Co₂MgNbO₆ (Fm3̄m) / ML-DFT (r2SCAN) / shear modulus μ: 87 GPa
Zn (Fm3̄m), dilute P impurity / ML-DFT (r2SCAN) / solution energy referenced to the solute's elemental chemical potential: 0.83 eV
antimony-selenium glass (46 at.% Sb and 54 at.% Se) / an ML model of a learned potential / mass density (ρ): 5.28 g cm⁻³
Hf3Sb10Pd3Ru4 (P1), (10-2) surface / ML-RPBE / O adsorption energy (RPBE): -0.55 eV
BaCu₄TiO(PO₄)₄ (P42₁2) / ML-r2SCAN and HSE06 / high-frequency dielectric constant: 3.13
rutile-type zinc fluoride (100)–iridium(111) interface / ML-r2SCAN+rVV10 with HSE06 band edges / Schottky barrier to the conduction band: 2.29 eV
IrGe/AlGaN₂(101̄0) stack / ML-r2SCAN with HSE06 band edges (remark: this method failed a lab check) / Schottky barrier to the conduction band: 1.95 eV
HfNBr (R3̄m), (0001) surface plane / ML-RPBE / H adsorption energy (RPBE): 2.17 eV